Surrogate-model predictions

Within surrogate DFT-HSE06, As on C's site next to interstitial vanadium (V, which isn't a vacancy) in 4H-SiC [P63mc] is found to have a binding energy (positive if they attract) (As_C(+1) + vanadium_i(0) → As_C–vanadium_i(+1)) of 0.34 eV.
Within estimated DFT-HSE06, a defect pair of Be at an interstitial site and Si substituting for Al in theta-aluminium oxide is found to have a binding energy (positive if they attract) (Fermi level at mid-gap) of -0.95 eV.
Within ML-estimated DFT-HSE06, a defect pair of a vacant As site and Sr substituting for Ga in gallium(III) arsenide is found to have a binding energy (positive if they attract) (Sr_Ga(-1) + v_As(+1) → Sr_Ga–v_As(0)) of 1.53 eV.
Li on Hf's site next to interstitial Hf in monoclinic HfO2 [P21/c] was studied in estimated DFT-HSE06, where its binding energy (positive if they attract) (Fermi level at mid-gap) equals 4.63 eV.
Within ML-predicted DFT-HSE06, a defect pair of P substituting for Zr and Nb substituting for Zr in monoclinic zirconium oxide is found to have a binding energy (positive if they attract) (Nb_Zr(0) + P_Zr(-1) → Nb_Zr–P_Zr(-1)) of 0.19 eV.
A defect pair of C at an interstitial site and F substituting for O in α-quartz silicon dioxide [P3₂21] was studied in ML-predicted DFT-HSE06, where its binding energy (positive if they attract) (Fermi level at the valence band's top) equals -1.68 eV.
A defect pair of vanadium at an interstitial site and Ni at an interstitial site in elemental silicon was studied in surrogate DFT-HSE06, where its binding energy (positive if they attract) (between neutral defects) equals 0.42 eV.